Output of a DFT surrogate for real and hypothetical materials (not simulated directly).

ML-r2SCAN predicts that BiCr<sub>2</sub>S<sub>4</sub> (Cc) has a predicted band gap of 0.44 eV.
ML-r²SCAN+rVV10 gives Y<sub>6</sub>Rh<sub>2</sub>CuTe<sub>3</sub> (C2/m) a predicted band gap of 0.00 eV.
ML-r2SCAN predicts that La<sub>3</sub>Al<sub>4</sub>Ni<sub>2</sub>B<sub>3</sub>Ru<sub>6</sub> (P4mm) has a predicted band gap of 0.00 eV.
ML-r2SCAN predicts that ScCo<sub>4</sub>Cu (F-43m) has a predicted band gap of 0.00 eV.
ML-r²SCAN+U+rVV10 predicts that TlMnInBr<sub>6</sub> (P-31c) has a predicted band gap of 2.49 eV.
ML-r2SCAN gives Zr3Mo2Pt (R-3m) a predicted band gap of 0.00 eV.
ML-r2SCAN predicts that Sr<sub>8</sub>Ni<sub>3</sub>Pd<sub>7</sub> (Fm-3m) has a predicted band gap of 0.00 eV.
ML-r2SCAN predicts that Fe<sub>6</sub>Be<sub>2</sub>N (Fm-3m) has a predicted band gap of 0.00 eV.
ML-r²SCAN+U predicts that Cs2CaPu3O12 (P-1) has a predicted band gap of 1.40 eV.
ML-r2SCAN gives Ba<sub>2</sub>AuInO<sub>4</sub> (P4/mmm) a predicted band gap of 1.98 eV.
ML-r²SCAN+rVV10 gives BaCoS<sub>2</sub> (Pmn2<sub>1</sub>) a predicted band gap of 0.74 eV.
ML-r²SCAN+U+rVV10 gives MnAl<sub>2</sub>I<sub>6</sub>Cl<sub>2</sub> (C2/m) a predicted band gap of 3.41 eV.